Machine-learning estimates for real and hypothetical materials (not simulated directly):

With ML-r2SCAN meta-GGA, we obtain for LiAu3Cd in C2/c a shear modulus G of 21.9 GPa. With ML-r2SCAN meta-GGA, we obtain for Ni2SnSi in Fm-3m a shear modulus G of 30.8 GPa. With ML-r2SCAN meta-GGA, we obtain for Pd2Ga in P-3m1 a shear modulus G of 44.1 GPa. Calculations on Lu4Cr3Si3Cl in P63/mmc with ML-r2SCAN meta-GGA yield a shear modulus G of 59 GPa.